Predictions of a model fitted to DFT for real and hypothetical materials (not calculations):

Formula & Space group & System & Functional & Ionization energy [eV] \\
\hline
(101)-oriented triclinic NaGdP2S6 surface & P-1 & from the bulk band edges & ML-DFT (r2SCAN) & 6.06 \\
(010)-oriented orthorhombic ordered Zn0.5Mg0.5F2 surface & Cmmm & from the bulk band edges & ML-r2SCAN+U & 9.22 \\
(10-10)-oriented hexagonal CsLiMgH4 surface & P6_3mc & from the bulk band edges & ML-hybrid DFT (HSE06) & 4.53 \\
(001)-oriented monoclinic ScSbSe3 surface & P2_1/m & from the bulk band edges & ML-hybrid DFT (HSE06) & 5.52 \\
(01-18)-oriented rhombohedral CrAlO3 surface & R-3c & from the bulk band edges & ML-hybrid DFT (HSE06) & 7.58 \\
orthorhombic distrontium silicide (Sr2Si) & Pnma & (100) facet, from the bulk band edges & ML-DFT (r2SCAN) & 2.23 \\
orthorhombic calcium trisulfide (CaS3) & Aea2 & (171) facet, from the bulk band edges & ML-DFT (r2SCAN) & 4.67 \\
TeGeF6 & Fm-3m & (100) surface, from the bulk band edges & ML-hybrid DFT (HSE06) & 8.11 \\
PdCd2(PO4)2 & P-1 & (001) surface, from the bulk band edges & ML-DFT (r2SCAN) & 6.52 \\
(331)-oriented cubic CaGeF6 surface & Fm-3m & from the bulk band edges & ML-DFT (r2SCAN) & 10.35 \\
SrMg14NiO16 & C2/m & (001) surface, from the bulk band edges & ML-r2SCAN+U & 3.98 \\
(11-1)-oriented fergusonite gadolinium niobate surface & - & from the bulk band edges & ML-DFT (r2SCAN) & 5.70 \\